non-crystalline germanium-silicon-arsenic-tellurium (13 at.% Ge, 12 at.% Si, 40 at.% As and 35 at.% Te) | ML-r2SCAN+rVV10 (remark: a learned potential made the glass) | energy of formation ΔEf 0.07 eV/atom
amorphous Ta86Zr10Pt4 oxide | ML-r2SCAN+rVV10 (remark: a learned potential made the glass) | energy of formation ΔEf -3.03 eV/atom
non-crystalline Nb28.7Y2.5O55N13.8 | ML-r2SCAN+rVV10 (remark: a learned potential made the glass) | energy of formation ΔEf -2.61 eV/atom
non-crystalline BC:H (13 at.% B, 37 at.% C and 50 at.% H, mass density 2.179 g cm⁻³) | ML-r2SCAN+rVV10 (remark: a learned potential made the glass) | energy of formation ΔEf 0.20 eV/atom
non-crystalline antimony-tellurium-sulfur (55 at.% Sb, 19 at.% Te and 26 at.% S) | ML-r2SCAN+rVV10 (remark: a learned potential made the glass) | energy of formation ΔEf -0.04 eV/atom
non-crystalline Zn20.2Ga17.6Sn5.2O57 | ML-r2SCAN+rVV10 (remark: a learned potential made the glass) | energy of formation ΔEf -1.78 eV/atom
non-crystalline Hf14.8Si14.8Ca5.6O64.8 | ML-r2SCAN+rVV10 (remark: a learned potential made the glass) | energy of formation ΔEf -3.36 eV/atom
non-crystalline silver-tantalum-selenium (56 at.% Ag, 20 at.% Ta and 24 at.% Se) | ML-r2SCAN+rVV10 (remark: a learned potential made the glass) | energy of formation ΔEf -0.05 eV/atom